A fitted model's guesses for known or invented materials (not first-principles results).

ML-r2SCAN+rVV10 run on a-Al2O3–MgO (68.1 mol% Al2O3, 31.9 mol% MgO) (remark: a learned potential made the glass) finished: ρ = 3.08 g/cm3
ML-r2SCAN meta-GGA run on Ag3Bi (C2/m) finished: average linear thermal expansion coefficient at 300 K = 24.6 ppm/°C
ML-r2SCAN meta-GGA run on Fe51Y32Ni17 metallic glass (at.%) (remark: a learned potential made the glass) finished: ρ = 6.21 g/cm3
ML-DFT (PBEsol) run on tetragonal Co7Pd (I4/mmm, No. 139) finished: G = 99 GPa